Estimated by a model fitted to DFT

With ML-estimated r2SCAN+rVV10, we obtain for a film of orthorhombic Ni₂Si (100) on tetragonal Sr₃SiO₅ (100) (remark: this method failed a lab check: work of separation) an ideal work of separation of 1.17 J/m2.
Calculations on a film of hexagonal Hf (101̄0) on HfO₂ (001) (Pbca) with ML-estimated r2SCAN+rVV10 (remark: this method failed a lab check: work of separation) yield an ideal work of separation of 2.76 J/m2.
With ML-estimated r2SCAN+rVV10, we obtain for Fd-3m TiW(110) [bcc (110)] on Pnma YF3(010) (remark: this method failed a lab check: work of separation) an ideal work of separation of 0.97 J/m2.
With ML-estimated r2SCAN+rVV10, we obtain for a film of orthorhombic PtSi (011) on tetragonal Cu₂CdGeSe₄ (103) (remark: this method failed a lab check: work of separation) an ideal work of separation of 1.07 J/m2.
With ML-estimated r2SCAN+rVV10, we obtain for a film of hexagonal LaCu₂ (0001) on hexagonal ZnS (101̄0) (remark: this method failed a lab check: work of separation) an ideal work of separation of 1.43 J/m2.
Calculations on P63/mmc LaSeF(0001) on Fd-3m Ge(111) with ML-estimated r2SCAN+rVV10 yield an ideal work of separation of 0.91 J/m2.
With ML-estimated r2SCAN+rVV10, we obtain for a film of cubic Ca (110) on cubic ZnS (110) (remark: this method failed a lab check: work of separation) an ideal work of separation of 1.71 J/m2.
With ML-estimated r2SCAN+rVV10, we obtain for a film of CsCl-type TbMg (100) on cubic CsAu (100) (remark: this method failed a lab check: work of separation) an ideal work of separation of 1.31 J/m2.
Calculations on a film of TaN (101̄0) (P6̄2m) on cubic Laves phase LuIr₂ (110) with ML-estimated r2SCAN+rVV10 yield an ideal work of separation of 4.05 J/m2.
Calculations on Fd-3m ZrMo2(111) on Fd-3m LaRu2(111) with ML-estimated r2SCAN+rVV10 yield an ideal work of separation of 4.86 J/m2.
Calculations on a film of hexagonal LiPd (0001) on trigonal Ti₂O (101̄0) with ML-estimated r2SCAN+rVV10 yield an ideal work of separation of 4.3 J/m2.
With ML-estimated r2SCAN+rVV10, we obtain for a film of tetragonal SrHBr (001) on cubic antiperovskite Na₃OCl (100) an ideal work of separation of 0.22 J/m2.
Calculations on a film of D03-ordered Fe₃Al (111) on cubic ScS (100) with ML-estimated r2SCAN+rVV10 yield an ideal work of separation of 1.84 J/m2.
With ML-estimated r2SCAN+rVV10, we obtain for a film of CsCl-type YAg (110) on anti-ThCr2Si2-type Gd₂BiO₂ (101) an ideal work of separation of 1.95 J/m2.
With ML-estimated r2SCAN+rVV10, we obtain for a film of tetragonal AgInS₂ (110) on tetragonal Cu₂ZnGeSe₄ (101) an ideal work of separation of 0.69 J/m2.
Calculations on a film of cubic K₂PdCl₆ (111) on CaFe2O4-type SrY₂O₄ (100) with ML-estimated r2SCAN+rVV10 yield an ideal work of separation of 0.65 J/m2.
Calculations on a film of tetragonal PdHg (101) on tetragonal ZnF₂ (110) with ML-estimated r2SCAN+rVV10 (remark: this method failed a lab check: work of separation) yield an ideal work of separation of 0.54 J/m2.
Calculations on P63/mmc NiAs(10-11) on C2/m Gd3BiO3(20-1) with ML-estimated r2SCAN+rVV10 (remark: this method failed a lab check: work of separation) yield an ideal work of separation of 2.05 J/m2.
With ML-estimated r2SCAN+rVV10, we obtain for a film of hexagonal MoP (0001) on trigonal AlPO₄ (0001) (remark: this method failed a lab check: work of separation) an ideal work of separation of 2.19 J/m2.
With ML-estimated r2SCAN+rVV10, we obtain for a film of tetragonal Fe₂B (101) on MAX-phase Ti₂GaN (0001) an ideal work of separation of 5.24 J/m2.
Calculations on Fm-3m Pb(111) on Cmcm YSi(001) with ML-estimated r2SCAN+rVV10 yield an ideal work of separation of 1.3 J/m2.
With ML-estimated r2SCAN+rVV10, we obtain for a film of NaCl-type InTe (100) on cubic TiIr₃ (100) an ideal work of separation of 2.37 J/m2.
Calculations on a film of MgCu2-type ZrW₂ (111) on orthorhombic YGe₃ (010) with ML-estimated r2SCAN+rVV10 yield an ideal work of separation of 4.47 J/m2.
With ML-estimated r2SCAN+rVV10, we obtain for a film of TiSi₂ (001) (Cmcm) on hexagonal AuSn (101̄0) an ideal work of separation of 1.72 J/m2.